Surrogate-model predictions

Within ML-estimated r²SCAN+rVV10, a tetragonal Cr$_5$B$_3$(101)/cubic LaPt$_2$(100) junction is found to have a work of separation (WoS) of 3.8 J/m2.

Within ML-estimated r²SCAN+rVV10, a MAX-phase Zr$_2$InN(0001)/fcc Rh(110) junction is found to have a work of separation (WoS) of 5.4 J/m2.

a B2 TiTc(100)/cubic LiZn(111) junction was studied in ML-estimated r²SCAN+rVV10, where its work of separation (WoS) equals 2.6 J/m2.

Cmcm ZrSi2(021) on P42/mnm TaO2(110) was studied in ML-estimated r²SCAN+rVV10, where its work of separation (WoS) equals 1.5 J/m2.

a hexagonal YCu$_5$(0001)/γ′-Cu$_3$Al(021) junction was studied in ML-estimated r²SCAN+rVV10, where its work of separation (WoS) equals 3.4 J/m2.

Within ML-estimated r²SCAN+rVV10, a hexagonal TaS$_2$(0001)/orthorhombic TaVO$_5$(100) junction (remark: this method failed a lab check: work of separation) is found to have a work of separation (WoS) of 0.2 J/m2.

Within ML-estimated r²SCAN+rVV10, a B$_{27}$-TiB(210)/cubic CoSi(100) junction is found to have a work of separation (WoS) of 4.5 J/m2.

Pm-3m Po(100) on I4/mcm Hf2Ge(211) was studied in ML-estimated r²SCAN+rVV10, where its work of separation (WoS) equals 1.8 J/m2.

β-silicon nitride-type Si$_3$N$_4$(10$\bar{1}$0) covered by Cu(001) was studied in ML-estimated r²SCAN+rVV10 (remark: this method failed its lab check), where its interfacial cleavage energy equals 2 J/m2.

Within ML-estimated r²SCAN+rVV10, P63/mmc Ti(10-10) on I4/mmm Sr4P2O(001) (remark: this method failed a lab check: work of separation) is found to have a work of separation (WoS) of 2 J/m2.

Within ML-estimated r²SCAN+rVV10, P-4m2 InGaP2(100) [zincblende (110)] on Pnma NdScO3(001) is found to have a work of separation (WoS) of 1.4 J/m2.

Within ML-estimated r²SCAN+rVV10, a tetragonal Ti$_2$N(111)/hexagonal MoSe$_2$(0001) junction (remark: this method failed a lab check: work of separation) is found to have a work of separation (WoS) of 1.5 J/m2.

Within ML-estimated r²SCAN+rVV10, an A15 Nb$_3$Te(111)/trigonal CaI$_2$(0001) junction (remark: this method failed a lab check: work of separation) is found to have a work of separation (WoS) of 0.6 J/m2.

a CaCu5-type ThIr$_5$(0001)/hexagonal K$_3$Sb(0001) junction was studied in ML-estimated r²SCAN+rVV10 (remark: this method failed a lab check: work of separation), where its work of separation (WoS) equals 1.6 J/m2.

a rhombohedral NaErS$_2$(10$\bar{1}$4)/tetragonal TeO$_2$(100) junction was studied in ML-estimated r²SCAN+rVV10, where its work of separation (WoS) equals 0.7 J/m2.

a hexagonal BaAg$_5$(11$\bar{2}$1)/hexagonal Ru(0001) junction was studied in ML-estimated r²SCAN+rVV10, where its work of separation (WoS) equals 2.6 J/m2.

Fm-3m Ca(111) on Fm-3m Th(111) was studied in ML-estimated r²SCAN+rVV10, where its work of separation (WoS) equals 1.3 J/m2.

Within ML-estimated r²SCAN+rVV10, Pnma SrNbO3(100) on Fm-3m Pd(100) is found to have a work of separation (WoS) of 3.2 J/m2.

Within ML-estimated r²SCAN+rVV10, a cubic YMg(100)/tetragonal Ti$_3$Ge(110) junction is found to have a work of separation (WoS) of 2.4 J/m2.

Within ML-estimated r²SCAN+rVV10, a cubic CoSi$_2$(111)/δ-ZnCl$_2$(010) junction (remark: this method failed a lab check: work of separation) is found to have a work of separation (WoS) of 0.6 J/m2.

GaPO$_4$(01$\bar{1}$2) covered by Ru(0001) was studied in ML-estimated r²SCAN+rVV10 (remark: this method failed a lab check: a work of adhesion's change between two substrates), where its interfacial cleavage energy equals 1.3 J/m2.

Within ML-estimated r²SCAN+rVV10, LaScO$_3$(001) covered by Pt$_3$Sn(111) (remark: this method failed a lab check: a work of adhesion's change between two substrates) is found to have an interfacial cleavage energy of 1.3 J/m2.

a monoclinic Ir$_4$Si$_5$(10$\bar{1}$)/monoclinic Pt$_6$Si$_5$(001) junction was studied in ML-estimated r²SCAN+rVV10, where its work of separation (WoS) equals 3.3 J/m2.

R-3m RbLuO2(0001) on I41/amd YPO4(100) was studied in ML-estimated r²SCAN+rVV10, where its work of separation (WoS) equals 0.5 J/m2.